Estimated by a model fitted to DFT

With ML-predicted r²SCAN+rVV10, we obtain for orthorhombic IrGe(001) with a cubic VRh3(110) overlayer an ideal work of separation of 3.9 J m⁻².
Calculations on tetragonal SrGa4(112) with a W(100) (Im-3m) overlayer with ML-predicted r²SCAN+rVV10 yield an ideal work of separation of 3.66 J m⁻².